- FeRuIrGe in P4/nmm, (100) surface: an ML model of the study of adsorption in HSE06 (starting from r²SCAN's structures) ΔE_ads(CO) at the HSE06 level -1.98 eV